Approximate values from a learned model for real and hypothetical materials (not first-principles results):

[ML-r²SCAN+rVV10] Ga2SnTe in I-42d, at 300 K: tunnelling contribution as a percentage of thermal conductivity = 1.4
[ML-DFT (r2SCAN)] Al4Sr3Zn4 in I-43m: universal anisotropy index A^U = 0.231